Estimates from a network trained on simulations for known or invented materials (not calculations)

With ML-r²SCAN+rVV10, we obtain for Ti8C3N5 in #166 an estimated band gap of 0.0 eV. Calculations on the junction between K0.5Ag0.5NbO3 and KNbO3 on PbHf0.5Ge0.5O3(001) with an ML model of a dielectric-dependent hybrid + SOC (remark: this method failed a lab check) yield an electron barrier from the first layer into the second of -0.1 eV. Calculations on vacancy-mediated oxygen self-diffusion in Zr3RuO8 in #71 (path: the easiest) with ML-r²SCAN on a learned potential's paths yield a migration barrier of 1.0 eV. Calculations on Ba2LuFeO5 in #14 with ML-HSE06 yield an electronic permittivity of 3.8.